Surrogate-model predictions

Task: estimate the ML-predicted hybrid DFT (HSE06) result for Ti on C's site next to interstitial F in 3C-SiC (F-43m).
Answer: E_bind (Ti_C^{×} + F_i′ -> (Ti_C-F_i)′, isolated defects minus complex) 0.84 eV